Rough figures, taken from calculations and perturbed at random.

Note that the approximate HSE06 (0/−) acceptor level above the valence band for Ti on Al's site next to Zn on Al's site in wurtzite AlN (P63mc) is 4.21 eV.
This section concerns the N–Mg complex (N(O)–Mg(Hf)) in ordered Hf0.5Zr0.5O2 (Pc, no. 7, an ordered alloy), whose E(d = 4.2 Å) − E(nearest pair) for q = -3 (lowest found) in approximate r2SCAN is -0.63 eV.
In this work, the dopant energy at the interface relative to that in bulk Al0.5Ga0.5As for the Al0.5Ga0.5As/GaAs(001) heterostructure with an interfacial As atom replaced by S (1.56×10¹⁴ per cm²) at the approximate r2SCAN level is -0.04 eV.
With exchange and correlation described by approximate HSE06, the metastable (−/2−) double acceptor level below the conduction band for the N–Ga complex (N(O)–Ga(Hf)) in ordered Hf0.5Zr0.5O2 (Pc, no. 7, an ordered alloy) is 2.95 eV.
This section concerns the Se–C complex (Se(S)–C(S)) in molybdenite (MoS2) (P63/mmc, no. 194) (remark: C_S–Se_S(-2) has its parts in two layers), whose complex binding energy (positive if bound) for EF at the CBM in approximate HSE06 is -0.05 eV.
Note that the approximate r2SCAN activation energy of the diffusion coefficient for Zn migration by the vacancy mechanism in Au (Fm-3m, fcc, on Au's site, paired with a vacancy of Au) is about 1.2 eV.
Next is the KNbO3/LaScO3 heterojunction (substrate: NdScO3(001)), where approximate dielectric-dependent hybrid+SOC puts the valence band offset ΔEv (positive if lower in LaScO3) at 0.2 eV.
The approximate HSE06 max. ETS over solute jumps for diffusion of the Ti(Sn)-Va(Sn) complex in rutile SnO2 (P42/mnm, no. 136, 4- charge state) is 2.48 eV.
Turning to the vacancy–Se complex (Va(In)–Se(P)) in zinc-blende InP (remark: Se_P–v_In can rearrange into a lower defect; v_In(0) can rearrange into a lower defect; the host may rearrange around v_In(0); v_In can rearrange into a lower defect), the approximate HSE06 complex binding energy (positive if bound) for neutral defects amounts to 1.86 eV.
Result for K in Ta at 800 K, approximate r2SCAN level, GB segregation free energy: -1.97 eV.
When a (20-21) Ru GB with O solute in interstitial void 2 is treated with approximate r2SCAN (Ansatz, relaxing), the GB segregation energy E_seg per defect is about -0.90 eV.
The table lists the approximate HSE06 change in the band discontinuities (Si0.5Ge0.5 minus germanium) for the Si0.5Ge0.5/Ge(001) heterojunction with an interfacial Ge or Si atom replaced by Pb (1.55×10¹⁴ per cm²) (remark: the alloy is an ordered stand-in) as about 0.0 eV.
[approximate r2SCAN] The metastable (0/−) acceptor level above the valence band for the Li–C complex (Li(Al)–C(N)) in w-AlN (remark: C_N–Li_Al can rearrange into a lower defect) is about 1.1 eV.
Based on approximate HSE06, the relative energy (substituting for Ge in atomic layer 3 of Si0.75Ge0.25, vs. main interface site) for Sb in place of Ge or Si at the interface of Si on Si0.75Ge0.25(001) (1.66×10¹⁴ per cm²) (remark: the alloy is an ordered stand-in) is estimated at about -0.01 eV.
The approximate r2SCAN+rVV10 with HSE06 band edges valence band offset ΔEv (positive if lower in PtSTe) for PtSTe on TiNBr (remark: unreliable, as it has next to no gap; this method failed a lab check: barrier for holes) is -1.47 eV.
For carbon in aluminum at 850 K, we find the approximate r2SCAN strongest segregation energy to be -0.78 eV.
The conduction band offset ΔEc (positive if lower in HfNCl) obtained with approximate r2SCAN+rVV10 with HSE06 band edges for a bilayer with MoxW1−xSe2 (x = 0.25) on top of HfNCl is about 0.7 eV.
